Surrogate-model predictions

We ran ML-estimated r2SCAN+rVV10 on trigonal SnS2(0001) with a rhombohedral Ca2PI(0001) overlayer and found that its separation work is 0.16 J m-2.
When B1 KI(110) with a body-centered tetragonal In(101) overlayer is calculated with ML-estimated r2SCAN+rVV10 (remark: this method failed a lab check: work of separation), the separation work is 0.29 J m-2.
We ran ML-estimated r2SCAN+rVV10 on rock-salt KH(100) with a tetragonal Ba2Nb5O9(001) overlayer (remark: this method failed a lab check: work of separation) and found that its separation work is 1.79 J m-2.
We ran ML-estimated r2SCAN+rVV10 on Nb(110) on C-ended W2C(110) (ζ-Fe2N structure) (remark: this method has passed no lab check, and failed one on pairs that react) and found that its ideal work of separation (W_sep) is 4.54 J m-2.